C3N4 [P63/m]
functional: ML-DD-r2SCANH
predicted band gap E_g: 6.08 eV

orthorhombic As1 Sc1 Se1 Te3 Y2 [Pnma, orthorhombic]
functional: ML-DD-r2SCANH with spin-orbit coupling
predicted band gap E_g: 0.68 eV

tetragonal As5 K3 P6 Sn1 Th6 [P4₃2₁2, tetragonal]
functional: ML-G0W0 with spin-orbit coupling
predicted band gap E_g: 0.91 eV

orthorhombic I12 Li1 Sb1 Sc3 [Fmm2, orthorhombic]
functional: ML-DFT-HSE06
predicted band gap E_g: 0.82 eV

hexagonal K3 O7 Si2 Tb1 [P6₃/mcm, hexagonal]
functional: ML-DFT-HSE06
remark: 4f levels left out
predicted band gap E_g: 5.33 eV

orthorhombic Lu2 S1 Se2 [Fddd, orthorhombic]
functional: ML-G0W0 with spin-orbit coupling
predicted band gap E_g: 2.52 eV

trigonal Cu1 K1 Mg1 Sn1 Te4 [P3₁, trigonal]
functional: ML-DFT-HSE06
predicted band gap E_g: 1.31 eV

orthorhombic S4 Sr1 Y2 [Cmcm, orthorhombic]
functional: ML-DFT-HSE06
predicted band gap E_g: 2.21 eV

monoclinic rubidium niobate (RbNbO₃) [Cm, monoclinic]
functional: ML-DFT-HSE06
predicted band gap E_g: 4.01 eV

trigonal Ba8 Co5 O23 Th3 [P3m1, trigonal]
functional: ML-DFT-HSE06
predicted band gap E_g: 2.28 eV

CsHgBr2F [I4/mcm]
functional: ML-DFT-HSE06
predicted band gap E_g: 2.42 eV

C7H7PtO3S [P21/c]
functional: ML-DFT-HSE06
predicted band gap E_g: 3.07 eV

monoclinic Al2 As2 Sr1 [P2/m, monoclinic]
functional: ML-DFT-HSE06
predicted band gap E_g: 1.03 eV

tetragonal Ga6 Ge1 S3 Si2 [I4̄2d, tetragonal]
functional: ML-DD-r2SCANH with spin-orbit coupling
predicted band gap E_g: 1.96 eV

tetragonal Ga1 Ir1 Ni1 Ti2 [I4/mmm, tetragonal]
functional: ML-DFT-HSE06
predicted band gap E_g: 0.00 eV

LiGdCd10Se4Te8 [P42nm]
functional: ML-DFT-HSE06
predicted band gap E_g: 1.60 eV

triclinic Ca3 Ir1 Na2 S6 [P1̄, triclinic]
functional: ML-DFT-HSE06
predicted band gap E_g: 0.81 eV

monoclinic Be1 O2 Si2 Te4 Zn1 [Pc, monoclinic]
functional: ML-GW (G0W0 from r2SCAN)
predicted band gap E_g: 2.63 eV

monoclinic Ca2 Hg1 O6 Te1 [P2₁/c, monoclinic]
functional: ML-DFT-HSE06
predicted band gap E_g: 2.84 eV

monoclinic K3 Na1 O6 Th2 [C2/c, monoclinic]
functional: ML-DFT-HSE06
predicted band gap E_g: 5.20 eV

GaHg2Ge4Bi5 [Imma]
functional: ML-DFT-HSE06
predicted band gap E_g: 0.00 eV

monoclinic Ba1 O7 Pt2 Sn2 [C2/m, monoclinic]
functional: ML-DFT-HSE06
predicted band gap E_g: 1.35 eV

triclinic Ga4 Mg2 Mn3 O8 Se6 [P1̄, triclinic]
functional: ML-DD-r2SCANH with spin-orbit coupling
predicted band gap E_g: 1.02 eV

InGa3Se5 [P3m1]
functional: ML-DFT-HSE06
predicted band gap E_g: 1.12 eV

C19H18FClO [P21]
functional: ML-DFT-HSE06
predicted band gap E_g: 4.13 eV

monoclinic Bi1 F1 Ni1 O2 [Cm, monoclinic]
functional: ML-DFT-HSE06
predicted band gap E_g: 3.32 eV

monoclinic Bi1 Na1 Ni1 O6 Te1 [P2₁, monoclinic]
functional: ML-DFT-HSE06
predicted band gap E_g: 4.03 eV

triclinic Gd1 La1 Li3 Nb19 O32 [P1, triclinic]
functional: ML-DFT-HSE06
predicted band gap E_g: 1.10 eV

orthorhombic Nb1 O9 Rb1 W2 [Cmm2, orthorhombic]
functional: ML-DFT-HSE06
predicted band gap E_g: 3.39 eV

monoclinic F7 Ga7 O9 Pb1 [P2, monoclinic]
functional: ML-DFT-HSE06
predicted band gap E_g: 3.15 eV

Mn2SnMo4P2S17 [Pnnm]
functional: ML-DFT-HSE06
predicted band gap E_g: 1.34 eV

monoclinic Ca1 I40 Li2 Sm18 Zn3 [C2/m, monoclinic]
functional: ML-DFT-HSE06
remark: 4f levels left out
predicted band gap E_g: 0.70 eV